Machine-learning estimates, not calculations

When a film of cubic AlAs(100) on tetragonal PrOI(001) is calculated with ML-estimated r2SCAN+rVV10, the ideal work of separation (W<sub>sep</sub>) is 0.43 J/m^2.